ML-GW (G0W0@r2SCAN) predicts that Nb₂Zn₂Ag₃F₂₁ (P-1, No. 2) has an estimated energy band gap of 2.67 eV.

ML-HSE06 predicts that Li₂PdSe₃ (Cc, No. 9) has an estimated energy band gap of 0.89 eV.

ML-HSE06 gives RbBrO₃ (P2₁3, No. 198) an estimated energy band gap of 6.06 eV.

ML-HSE06 gives Ba₁₃U₃Si₆Te₂O₃₂ (P-1, No. 2) an estimated energy band gap of 1.94 eV.

ML-HSE06 gives Ag₂MgV₃F₁₂ (C2/m, No. 12) an estimated energy band gap of 0.00 eV.

ML-HSE06 gives Rb2Co2HfO3(PO4)2 (P321) an estimated energy band gap of 3.61 eV.

ML-DD-r2SCANH with spin-orbit coupling predicts that TlSbS4 (I-4) has an estimated energy band gap of 2.42 eV.

ML-DD-RSH-CAM gives Be₃₆(CPN)(CN₂)₃₅ (Fmm2, No. 42) an estimated energy band gap of 5.54 eV.

ML-HSE06 predicts that SnI₃ (C2/m, No. 12) has an estimated energy band gap of 1.57 eV.

ML-DD-RSH-CAM with spin-orbit coupling gives AgSc₂O₂(PO₄) (P2/m, No. 10) an estimated energy band gap of 5.80 eV.

ML-HSE06 gives CuPb₂PoBa₄ (P2/m, No. 10) an estimated energy band gap of 0.00 eV.

ML-HSE06 gives Sr3SnS4 (R3m) an estimated energy band gap of 1.49 eV.

ML-HSE06 predicts that ZrZnSbN (R-3m, No. 166) has an estimated energy band gap of 0.00 eV.

ML-HSEsol predicts that Ge₃Gd₄O₁₂ (I-43d, No. 220) has an estimated energy band gap of 5.62 eV.

ML-HSE06 predicts that Cs3K10Rb5Tl2I20 (P2/m) has an estimated energy band gap of 4.24 eV.

ML-HSE06 gives In2SnTe (I-42d) an estimated energy band gap of 0.27 eV.

ML-HSE06 predicts that Ba₄Nb₃O₁₂ (P6₃mc, No. 186) has an estimated energy band gap of 0.00 eV.

ML-HSE06 predicts that Ga2ZrO3 (R-3m) has an estimated energy band gap of 0.04 eV.

ML-HSE06 predicts that Mg₄V₆BSN₁₃ (Cc, No. 9) has an estimated energy band gap of 2.04 eV.

ML-HSE06 gives Li₃Al₃Si₉Rh₃W₂ (F-43m, No. 216) an estimated energy band gap of 0.00 eV.

ML-HSE06 gives NiBBi (C2/c, No. 15) an estimated energy band gap of 0.00 eV.

ML-DD-r2SCANH with spin-orbit coupling predicts that Cs₄Eu₂FePbCl₁₂ (P2₁/c, No. 14) has an estimated energy band gap of 3.42 eV.

ML-HSE06+D3 predicts that AsSBr (R3m) has an estimated energy band gap of 1.97 eV.

ML-PBE0 predicts that Be₈Sr₂₃CaO₃₂ (P4/mmm, No. 123) has an estimated energy band gap of 5.38 eV.

an ML model of an optimally tuned hybrid with spin-orbit coupling predicts that NiHf₃S₆ (C2/m, No. 12) has an estimated energy band gap of 0.96 eV.

ML-HSE06 gives Rh₈GeF₆ (P422, No. 89) an estimated energy band gap of 0.00 eV.

ML-HSE06 gives Cu₆TaNbS₈ (F-43m, No. 216) an estimated energy band gap of 2.71 eV.

ML-DD-RSH-CAM predicts that MgGeN2 (P41212) has an estimated energy band gap of 4.76 eV.

ML-HSE06 gives CuMn₂Se₄ (Fd-3m, No. 227) an estimated energy band gap of 0.00 eV.

ML-HSE06 gives Ca₃CdTe₄O₁₆ (P2, No. 3) an estimated energy band gap of 3.89 eV.

ML-DD-RSH-CAM with spin-orbit coupling gives LiV₃Co₄Sb₄ (I-42m, No. 121) an estimated energy band gap of 0.92 eV.

ML-HSE06 predicts that Sr₄CaTi₅O₁₅ (C2, No. 5) has an estimated energy band gap of 3.47 eV.